Estimates, from a fitted model

For each compound: ML-estimated volume per atom [Å^3]; ML-estimated polycrystalline shear modulus [GPa]; ML-estimated formation enthalpy [eV atom⁻¹]; ML-estimated Debye temperature [kelvin]
CuLa₃Br₃: 30.4 16.1 -1.42 180
ScPSe₂S₂: 23.7 16.3 -0.98 230
AlNi₃CaNa₃F₁₄: 11.99 34.5 -3.03 460
Al₄Zr₉: 20.9 45.2 -0.38 320
ZrCdNa₂Si₂O₇F₂: 12.59 42.3 -2.99 460
PtCl2O6: 15.05 13.2 -0.16 210
Ga₂MnH₁₆O₄S₄N₄: 10.83 13.0 -0.75 340
AlTeBr7: 35.0 4.87 -0.81 120